Rough figures, taken from calculations and perturbed at random.

The approximate HSE06 hybrid DFT functional places the energy to transfer the dopant from the GaAs interior to the interface for the Zn-on-Al or Zn-on-Ga substitutional defect at the interface of Al₀.₅Ga₀.₅As on (001) GaAs (1.56×10¹⁴ per cm²) at about 0.0 eV.
In the approximate r2SCAN meta-GGA description of F migration by the interstitial mechanism in TiO2 (P42/mnm, rutile, charge +1) (remark: At the highest saddle the closed shell isn't the lowest electronic state), the upper limit of the migration energy for three-dimensional diffusion is about 2.53 eV.
With approximate HSE06 hybrid DFT, the energy to transfer the dopant from the In₀.₅Al₀.₅As interior to the interface for Se in place of As at the interface of In0.5Al0.5As on In0.5Ga0.5As(001) (1.44×10¹⁴ per cm²) is about -0.1 eV.
The short answer is that the approximate PBE0 binding energy Eb ((F_O–Li_Ga)⁺² formed from F_O⁺¹ + Li_Ga⁺¹, > 0 is attractive) for a F-for-O substitution neighboring a Li-for-Ga substitution in beta-Ga₂O₃ is 0.04 eV.
The short answer is that the approximate r2SCAN meta-GGA energy to transfer the dopant from the Si₀.₇₅Ge₀.₂₅ interior to the interface for Ga in place of Ge or Si at the interface of Si0.75Ge0.25 on Si(110) (1.19×10¹⁴ per cm²) (remark: the alloy is an ordered stand-in) is about 0.01 eV.
In this work, the valence band offset (Zn₀.₇₅Mg₀.₂₅Te relative to CdS₀.₆₈₇₅Te₀.₃₁₂₅) for the ZnₓMg₁₋ₓTe (x = 0.75)/CdS₁₋ₓTeₓ (x = 0.3125) heterojunction grown on GaSb(001) at the approximate HSE06 + SOC level is about 0.45 eV.
Result for a La-for-Hf substitution neighboring a W-for-Hf substitution in ordered Hf₀.₅Zr₀.₅O₂ (Pc, #7, an ordered alloy), approximate PBE0 level, (+2/+1) CTL above the VBM: 0.63 eV.
